Estimates from a network trained on simulations for materials that may not exist:

Cs2LiInBi2 (Ibam, orthorhombic) / ML-r2SCAN, quasi-harmonic to first order / mean linear thermal expansion coefficient at 300 K from r2SCAN 25.6 ppm/K
BeSiO3 (R-3c, rhombohedral) / ML-r2SCAN, quasi-harmonic to first order / mean linear thermal expansion coefficient at 300 K from r2SCAN 6.3 ppm/K
Sr16Mn8Zn2Pd3O37 (Pc, monoclinic) / ML-r2SCAN, quasi-harmonic to first order / mean linear thermal expansion coefficient at 300 K from r2SCAN 11.0 ppm/K
Sc3O3(AsO4) (R3m, rhombohedral) / ML-r2SCAN, quasi-harmonic to first order / mean linear thermal expansion coefficient at 300 K from r2SCAN 3.6 ppm/K
MoP2O6 (C2/c) / ML-r2SCAN / orientation-averaged linear expansion coefficient α(300 K) 6.0 ppm/K
W5Si3Zr (P63/mcm) / ML-r2SCAN, quasi-harmonic to first order / mean linear thermal expansion coefficient at 300 K from r2SCAN 6.3 ppm/K
Ti3Au4Sn4 (I-42m) / ML-r2SCAN, quasi-harmonic to first order / mean linear thermal expansion coefficient at 300 K from r2SCAN 8.3 ppm/K
CaLa2In3Au2 (I4, tetragonal) / ML-r2SCAN / orientation-averaged linear expansion coefficient α(300 K) 15.8 ppm/K
Fe3RuSe8 (P2/m, monoclinic) / ML-r2SCAN+rVV10, quasi-harmonic to first order / mean linear thermal expansion coefficient at 300 K from r2SCAN 8.2 ppm/K
magnesium silicon arsenide (I-42d, tetragonal) / ML-r2SCAN / orientation-averaged linear expansion coefficient α(300 K) 5.0 ppm/K
cerium oxide fluoride (P21/c, monoclinic) / ML-r2SCAN, quasi-harmonic to first order / mean linear thermal expansion coefficient at 300 K from r2SCAN 10.8 ppm/K
Pb2SSe (R-3m) / ML-r2SCAN, quasi-harmonic to first order / mean linear thermal expansion coefficient at 300 K from r2SCAN 23.4 ppm/K